Estimates only: a machine-learned model predicted what each named method would give, and no value below is a calculation or measurement. Some random noise has been added.

For a system consisting of an interface holding 3.7e14 atoms/cm² of B between Cd(0001) and Al-terminated Ti₂AlN(0001) (211 MAX structure) (remark: not checked against measurements), the estimated r2SCAN work of adhesion (energy per area to part the interface into relaxed surfaces, leaving the impurity where the energy is lower) is about 0.77 J m⁻².
For the C_As–O_i center in B3 AlAs, estimated HSE06 gives the E_bind (isolated defects minus complex) for neutral pair from neutral constituents as about 0.5 eV.
If you need the work of separation (relaxed, with the impurity staying on whichever surface gives the lower energy) for the Sn(100)/B-terminated ScB₂(0001) (aluminium diboride structure) stack with 5.4e14 atoms/cm² of F between the layers (remark: not checked against measurements), estimated r2SCAN gives 0.9 J m⁻².
Our estimated r2SCAN estimate of the segregation energy (best interface site versus semiconductor bulk, negative values favour pile-up) for the GdSi₂/Si(001) interface with a single Be atom replacing Si (remark: an idealized interface) is about -1.8 eV.
Within estimated HSE06, the association energy (energy cost of separating the pair) for neutral defects for a Si substitutional on O complexed with interstitial Co in zinc(II) oxide comes to 3.2 eV.
Checked the estimated HSE06 binding energy (positive if they attract) (between neutral defects) for arsenic-site chlorine paired with manganese in an interstitial position in CuAu-I ordered In₀.₅Ga₀.₅As (P4̄m2, an ordered alloy) and got 0.47 eV.
In the estimated r2SCAN description of the Cl interstitial sitting between the Ti₂N film and the SiGe(001) surface (remark: an idealized interface), the segregation energy (minimum dopant energy over interface sites minus its energy within the semiconductor) is -2.5 eV.
In the estimated r2SCAN description of the N-on-Si substitution at the buried interface of NiGe-covered SiGe(001) (remark: an idealized interface), the interfacial segregation energy (energy at the preferred interface site, taking the semiconductor interior as zero) is -1.10 eV.
The E_bind (energy cost of separating the pair) for neutral pair from neutral constituents that estimated HSE06 assigns to As on Zn's site next to Fe on Zn's site in zinc-blende ZnSe (F-43m) is 0.9 eV.
The interfacial segregation energy (energy at the preferred interface site, taking the semiconductor interior as zero) that estimated r2SCAN assigns to the Pt interstitial at the interface of SiGe(001) with an overlayer of amorphous Nb₀.₉Ti₀.₁O₂.₄₅ (remark: an idealized interface; a learned potential made the glass) is -1.20 eV.
For reference, the estimated HSE06 binding energy Eb for neutral pair from neutral constituents (positive means attraction) for O on S's site next to interstitial Au in 2H-MoS2 (P63/mmc) is 0.6 eV.
For a system consisting of the interface between NiAl(110) and WB(110) (α-MoB structure) containing a sheet density of 1.1e15 H atoms per cm² (remark: this method has passed no lab check, and failed one on pairs that react), the estimated r²SCAN+rVV10 relaxed adhesion energy (work per area to split the interface, minimized over which surface keeps the impurity) is about 1.9 J m⁻².
With estimated HSE06, the binding energy (positive if they attract) (between neutral defects) for the Br–F complex (BrO–FO) in cuprite Cu2O is 0.96 eV.
The estimated r²SCAN+rVV10 impurity-modified work of separation for Bi(0001)/RuB₂(110) (ruthenium diboride structure) with P impurities at 7.6e14 cm⁻² between film and substrate (remark: this method has passed no lab check, and failed one on pairs that react) is 0.7 J m⁻².
Using estimated HSE06, we find that the binding energy Eb for neutral defects (energy cost of separating the pair) for a lithium interstitial defect neighboring substitutional selenium on the oxygen site in InGaZnO4 (IGZO) (P2/m, modeled as an ordered alloy) is -0.28 eV.
